Estimated by a model fitted to DFT

When the Y interstitial carrying total charge +1 in polar orthorhombic HfO2 is calculated with ML-r2SCAN, the rate-limiting migration barrier is 2.23 eV.